Properties predicted by machine learning for materials that may not exist (not first-principles results):

We ran ML-r²SCAN+rVV10 with HSE06 band edges on Se on the Pb site in Pb3Se4 (C2, No. 5) (at the chemical potential limit most favorable to the defect) (remark: further charges may be stable) and found that its formation energy for E_F in the middle of the band gap is 0.9 eV.
We ran ML-r2SCAN meta-GGA on Li(NH3)I (Cmc21) and found that its formation enthalpy is -0.7 eV/atom.
We ran ML-r2SCAN meta-GGA on SiGe2N4 (P31c) (at 300 K) and found that its k_L (no isotope scattering) is 87 W/m·K.
When a-Si15.9Ti6.2Zr5.5P4.9O67.5 is calculated with ML-r²SCAN+rVV10 (remark: a learned potential made the glass), the elastic modulus is 68 GPa.